These calculated values have been blurred a little, so none is exact

ZrHfO4 in No. 7, pair made of Mg on the Hf site and Sr on the Hf site (MgHf–SrHf), ordered arrangement of the alloy atoms / approximate DFT-HSE06 (remark: the host may rearrange around Mg_Hf(0)) / association energy (energy released on pairing) for neutral defects: 1.27 eV
m-HfO2, pair made of Lu on the Hf site and Sc on the Hf site (LuHf–ScHf) / approximate DFT-HSE06 (remark: the host may rearrange around Lu_Hf–Sc_Hf(+1); the host may rearrange around Sc_Hf(+1)) / association energy (energy released on pairing) for (Lu_{Hf}-Sc_{Hf})[+] formed from Lu_{Hf}[0] + Sc_{Hf}[+]: 0.72 eV
Si, pair made of a H interstitial and an O interstitial (H_{i}–O_{i}) / approximate DFT-HSE06 / ε(+/-) − Ev: 0.98 eV
sapphire (Al2O3), pair made of N on the O site and N on the O site (NO–NO) / approximate DFT-HSE06 (remark: the host may rearrange around N_O–N_O(+3)) / ε(3+/2+) − Ev: 0.86 eV
wurtzite GaN in P63mc, Mn on Ga's site next to interstitial H / approximate DFT-HSE06 / ε(2+/+) − Ev: 0.18 eV
baddeleyite (ZrO2), pair made of La on the Zr site and Nb on the Zr site (LaZr–NbZr) / approximate DFT-HSE06 (remark: the host may rearrange around La_Zr–Nb_Zr(+2); the host may rearrange around La_Zr(+1)) / association energy (energy released on pairing) for (La_{Zr}-Nb_{Zr})[2+] formed from La_{Zr}[+] + Nb_{Zr}[+]: -0.08 eV
SiC in F-43m, vanadium migration by the interstitial mechanism, 3C, charge 0, unpaired electrons: 5 / approximate DFT-r2SCAN (remark: In r2SCAN, at the highest saddle, a mostly filled level lies 0.13 eV above the host's conduction edge, so with that method's gap the defect may not hold this charge there; If the spin changes on the way, to 3 unpaired electrons, the barrier in r2SCAN could be as low as 2.88 eV; If the spin changes on the way, to 3 unpaired electrons, the barrier in HSE06 could be as low as 2.90 eV; If the spin changes on the way, to 1 unpaired electrons, the barrier in r2SCAN in the smaller cell could be as low as 3.09 eV) / 3D migration barrier: 3.43 eV
SiO2 in P3221, Cu migration by the interstitial mechanism, α-quartz, charge +1 / approximate DFT-r2SCAN / barrier to migration in the [0 0 1] direction: 0.08 eV
β-Si3N4 in P63/m, Al on Si's site next to B on Si's site / approximate DFT-HSE06 (remark: the host may rearrange around Al_Si–B_Si(+1)) / ε(+/0) − Ev: 0.81 eV
C in No. 227, pair made of substitutional N and a C interstitial (N_{C}–C_{i}) / approximate DFT-HSE06 / association energy (energy released on pairing) for (N_{C}-C_{i})[+] formed from N_{C}[+] + C_{i}[0]: 2.96 eV
monoclinic Ga2O3, pair made of Ca on the Ga site and Cl on the O site (CaGa–ClO) / approximate DFT-HSE06 / association energy (energy released on pairing) for Fermi energy at mid-gap: 0.65 eV
HfSiO4 in No. 141, oxygen divacancy (VO–VO) / approximate DFT-HSE06 / association energy (energy released on pairing) for (V_{O}-V_{O})[2+] formed from V_{O}[0] + V_{O}[2+]: 0.65 eV